These calculated values have been blurred a little, so none is exact.

Based on approximate r2SCAN+rVV10 with HSE06 band edges, the band offset VBM(bottom layer) − VBM(top layer) for GeI2/SnS bilayer (remark: this method failed a lab check: barrier for holes) is estimated at 0.78 eV.
As for an InAlAs (In fraction 0.5625)/In0.875Al0.125As0.4375P0.5625 heterostructure on a (110) AlAs0.4375Sb0.5625 substrate, the band offset VBM(first layer) − VBM(second layer) with approximate HSE06 with spin–orbit coupling comes out at about 0.2 eV.
For substitutional Sn on the In site next to interstitial O in bixbyite In2O3, approximate HSE06 hybrid DFT gives the metastable E_CBM - E(−1/0) as about 0.77 eV.
For the pairing energy (energy released on pairing) for neutral pair from neutral constituents of Mg on B's site next to Si on B's site in h-BN (P63/mmc), approximate HSE06 hybrid DFT yields 3.28 eV.
The Arrhenius activation energy for diffusion obtained with approximate r2SCAN meta-GGA for vacancy-mediated W diffusion on the Al sublattice in fcc Al (Fm-3m, No. 225) is 3.67 eV.
Property: band offset CBM(top layer) − CBM(bottom layer); system: LaOCl/MoS2 bilayer; approximate r2SCAN+rVV10 with HSE06 band edges value: 2.46 eV.
The table lists the approximate r2SCAN meta-GGA migration energy along [0 0 1] for Pd interstitial migration in orthorhombic Si2N2O (Cmc21, No. 36, 1+ charge state, unpaired electrons: 1) as 0.3 eV.
With approximate HSE06 hybrid DFT, the pairing energy (energy released on pairing) for EF = Ev + Eg/2 for substitutional S on the As site next to substitutional Si on the In site in CuAu-I ordered In0.5Ga0.5As (modeled as an ordered alloy) is about -1.02 eV.
Our approximate PBE0 estimate of the E(−2/−1) - E_VBM for substitutional Hf on the La site next to the H interstitial in A-La2O3 (remark: a level of Hf_La–H_i(-1) may be missing; a level of Hf_La–H_i(-2) may be missing) is about 5.71 eV.
Entry for Si replacing Ga or In at the interface of In0.25Ga0.75As grown on GaAs(001) (1.56×10¹⁴/cm²): approximate HSE06 hybrid DFT dopant energy in bulk In0.25Ga0.75As relative to bulk GaAs = -0.04 eV.
